# Surrogate-model predictions (not simulated directly)

Mg14AgAl (P4/mmm)
functional: ML-r²SCAN
resistivity times mean free path along worst axis: 12.2 ×10⁻¹⁶ Ω m²

triclinic Hf₄AlHgSbAs₂ (#2)
functional: ML-r2SCAN+rVV10
resistivity times mean free path along worst axis: 51 ×10⁻¹⁶ Ω m²